Estimated by a model fitted to DFT

ML-predicted HSE06 gives the Hf<sub>Si</sub>–As<sub>N</sub> complex in beta-Si<sub>3</sub>N<sub>4</sub> (remark: shallow levels aren't counted) a transition level below conduction band (+3/+2) of 5.29 eV. estimated HSE06 gives the V<sub>Cd</sub>–N<sub>Te</sub> complex in zinc-blende CdTe in F-43m (remark: shallow levels aren't counted) a transition level below conduction band (-1/-2) of 0.59 eV. ML-HSE06 gives the Sb<sub>C</sub>–Be<sub>Si</sub> complex in 3C-SiC in F-43m (remark: shallow levels aren't counted) a transition level below conduction band (+2/+1) of 2.23 eV. estimated HSE06 predicts that Al on N's site next to interstitial Li in wurtzite AlN in P63mc (remark: shallow levels aren't counted) has a transition level below conduction band (+1/0) of 2.19 eV. estimated HSE06 gives the W<sub>Ti</sub>–Br<sub>O</sub> complex in rutile (TiO<sub>2</sub>) (remark: shallow levels aren't counted) a transition level below conduction band (+2/+1) of 0.43 eV. estimated HSE06 gives Mn on Ga's site next to Zn on Ga's site in zinc-blende GaSb in F-43m (remark: shallow levels aren't counted) a transition level below conduction band (-1/-2) of 0.35 eV. ML-HSE06 gives the Li<sub>Si</sub>–B<sub>Si</sub> complex in diamond cubic Si (remark: shallow levels aren't counted) a transition level below conduction band (-1/-2) of 0.27 eV. estimated HSE06 gives the Sr<sub>Si</sub>–B<sub>Si</sub> complex in sinoite (Si<sub>2</sub>N<sub>2</sub>O) (remark: shallow levels aren't counted) a transition level below conduction band (+1/0) of 5.76 eV. surrogate HSE06 gives the P<sub>Si</sub>–Fe<sub>Hf</sub> complex in hafnon (HfSiO<sub>4</sub>) (remark: shallow levels aren't counted) a transition level below conduction band (+1/0) of 6.14 eV. ML-HSE06 gives the Ni<sub>i</sub>–Mn<sub>i</sub> complex in bixbyite Sc<sub>2</sub>O<sub>3</sub> (remark: shallow levels aren't counted) a transition level below conduction band (+5/+4) of 4.29 eV. surrogate HSE06 gives Ga on Hf's site next to Ti on Zr's site in HfZrO4 in Pc (an ordered alloy) (remark: shallow levels aren't counted) a transition level below conduction band (-2/-3) of 0.33 eV. ML-predicted HSE06 gives the Mn<sub>i</sub>–Zn<sub>In</sub> complex in bixbyite In<sub>2</sub>O<sub>3</sub> in Ia-3 (remark: shallow levels aren't counted) a transition level below conduction band (+1/0) of 0.12 eV.